{"formula": "orthorhombic LaGaO3 (110) with a tetragonal XeIF7 (112) overlayer", "xc": "ML-r²SCAN+rVV10 with HSE06 band edges", "valence band lineup (XeIF7 measured from LaGaO3) [eV]": -1.41}
{"formula": "rhombohedral RbLaSe2 (10-11) with a rhombohedral Ca2AsI (10-14) overlayer", "xc": "ML-r²SCAN+rVV10 with HSE06 band edges", "valence band lineup (Ca2AsI measured from RbLaSe2) [eV]": 1.26}